Neural-network predictions for known or invented materials (not simulated directly).

We ran ML-DFT-r2SCAN on the Ir1 S4 Y5(110) surface (No. 87) and found that its surface energy is 0.9 J/m2. We ran ML-DFT-r2SCAN on the Ba6 In2 Mg1(10-1) surface (No. 12) and found that its surface energy is 0.4 J/m2.